Predictions of a model fitted to DFT:

Crystal, Space group, System, Method, Remark, Result
pyrochlore Tl2Mn2O7, -, -, ML-DFT (r2SCAN), -, hole mass 2.63 m_e
orthorhombic In4Ba5Te4Se7, "Imm2, no. 44", (100) facet, ML-r2SCAN+rVV10, -, surface energy 0.56 J/m2
tetragonal CdKFrCl4, "P4/mcc, no. 124", -, ML-DFT (r2SCAN), -, electron effective mass 0.47 m_e
amorphous Si65Mg35 oxynitride with 48% N, -, -, ML-r2SCAN with HSE06's shift, a learned potential made the glass; this method failed a lab check, predicted Tauc gap 5.00 eV